Estimated by a model fitted to DFT

4H-SiC in P63mc, O_C-Li_i pair
functional: surrogate HSE06
binding energy (attraction positive) for O_C(0) + Li_i(+1) → O_C–Li_i(+1): 1.36 eV

monoclinic ZrO2, I in place of one O atom beside Al in place of one Zr atom
functional: estimated HSE06
pair binding energy (Al_Zr(-1) + I_O(-1) → Al_Zr–I_O(-2)): 1.31 eV

wurtzite ZnO, nearest-neighbor pair of Zr at a Zn site and F on the O site
functional: surrogate HSE06
binding energy with pair and constituents neutral: -0.73 eV

Hf0.5Zr0.5O2 in hafnia's polar orthorhombic form, with Hf and Zr in alternate (001) planes, Hf vacancy paired with a V_Zr vacancy
functional: estimated HSE06
binding energy of the complex formed via v_Hf(-4) + v_Zr(-4) → v_Hf–v_Zr(-8): -1.37 eV

diamond cubic Si in Fd-3m, Ni atom at an interstitial site beside Ge replacing a Si atom
functional: ML-HSE06
energy released by the reaction Ge_Si(0) + Ni_i(0) → Ge_Si–Ni_i(0): -0.07 eV

bixbyite In2O3, interstitial As atoms, q = +1
functional: estimated HSE06
migration barrier: 1.25 eV

wurtzite GaN, nearest-neighbor pair of an extra, interstitial Na atom and substitutional Cd on the Ga sublattice
functional: estimated HSE06
binding energy (positive if they attract) (Cd_Ga(0) + Na_i(+1) → Cd_Ga–Na_i(+1)): 0.21 eV

bixbyite Y2O3, N atom occupying an O site next to a Ni interstitial
functional: ML-predicted HSE06
remark: shallow levels aren't counted
transition level above valence band (0/-1): 3.61 eV

monoclinic HfO2, W atom occupying a Hf site paired with a Cr atom at an interstitial site
functional: estimated HSE06
remark: shallow levels aren't counted
location of ε(+6/+5) above the valence band edge: 0.73 eV

Si3N4, P(i) carrying total charge +3, β-phase
functional: ML-estimated r2SCAN
energy barrier for diffusion (excluding formation): 0.63 eV

α-Al2O3, Na interstitial as a nearest neighbour of the Ca_Al substitutional defect
functional: surrogate HSE06
binding energy (positive if they attract) (Ca_Al(+1) + Na_i(+1) → Ca_Al–Na_i(+2)): 0.08 eV

antiferrodistortive SrTiO3, Al_Ti-Mo_Sr complex
functional: estimated HSE06
remark: shallow levels aren't counted
transition level for +2/+1 relative to the VBM: 1.72 eV

rutile TiO2, 1NN complex of substitutional Ge on the Ti site with one Al atom in place of a host Ti atom
functional: ML-predicted HSE06
remark: shallow levels aren't counted
+1/-1 thermodynamic level below the CBM: 3.01 eV

α-quartz SiO2, As on O's site next to Ba on Si's site
functional: ML-HSE06
binding energy (positive if they attract) (As_O(0) + Ba_Si(-1) → As_O–Ba_Si(-1)): 4.32 eV

wurtzite BeO in P63mc, No. 186, interstitial vanadium paired with a F atom occupying an O lattice site
functional: estimated HSE06
remark: shallow levels aren't counted
(+2/+3) charge transition level above the VBM: 3.79 eV

cubic Sc2O3 in Ia-3, Br_O-Cl_i complex
functional: ML-predicted HSE06
pair binding energy (Br_O(+2) + Cl_i(+2) → Br_O–Cl_i(+4)): -0.29 eV